## CuAsTeSe (space group R3m)
ML-r2SCAN+rVV10 results
remark: without LO-TO splitting
highest optical phonon frequency at Γ: 227 cm⁻¹

## Zr₃Ge (space group Pnma), (111) slab
ML-r²SCAN results
surface energy σ: 1.86 J/m^2

## Ba₅Bi₈ (space group C2/m)
ML-r2SCAN+rVV10 results
E_form: -0.86 eV/atom

## Y₂PoO₄Te (space group Pbcm), (010) slab
ML-r²SCAN results
ionization energy: 5.19 eV

## amorphous silicon-nitrogen-hydrogen (39 at.% Si, 40 at.% N and 21 at.% H, density 2.355 g/cm³)
ML-r2SCAN+rVV10 results
remark: a learned potential made the glass
elastic modulus (E): 136 GPa

## TiIrGa (space group P2₁/m)
ML-r²SCAN results
shear modulus G: 76 GPa

## LiSrAs (space group C2/m)
ML-r²SCAN results
static ε_r: 16.0

## amorphous Ge17Se65Te18
ML-r²SCAN results
remark: a learned potential made the glass
ε_s: 11.5

## CuSb₁₂Se₁₀ (space group P-3m1)
ML-r2SCAN+rVV10 results
plasma frequency: 1.52 eV

## FeSi₁₅H₁₄ (space group P3)
ML-r²SCAN results
m_e*: 1.41 m0

## GaZr₆N₄ (space group Cmcm)
ML-r²SCAN results
E_form: -1.57 eV/atom

## Mo₂O₃(AsO₄)₂ (space group Pnma)
ML-HSE06 results
high-frequency dielectric constant ε_∞: 3.40